Machine-learning estimates (not calculations):

ML-r²SCAN run on CaLaPt2Au4 (P4/mmm) finished: electrical resistivity at 300 K = 14.7 μΩ-cm